# Estimates from a network trained on simulations for real and hypothetical materials (not simulated directly)

Calculations on rhombohedral Rb3GdTl2Te12I12 (space group R-3c) with ML-r2SCAN+rVV10 yield an isotopically pure average lattice thermal conductivity at 300 K (r2SCAN, BTE) of 0.240 W m-1 K-1. Calculations on tetragonal ZnBeO2 (space group I-42d) (at 300 K) with ML-r2SCAN meta-GGA yield an isotopically pure lattice thermal conductivity of 26.8 W m-1 K-1. Calculations on orthorhombic K2Mg(Ac2O4)2 (space group P212121) (at 300 K) with ML-r2SCAN meta-GGA yield an isotopically pure lattice thermal conductivity of 1.52 W m-1 K-1. Calculations on tetragonal FeGeMoS6 (space group P42nm) (at 300 K) with ML-r2SCAN+U yield an isotopically pure lattice thermal conductivity of 10.4 W m-1 K-1.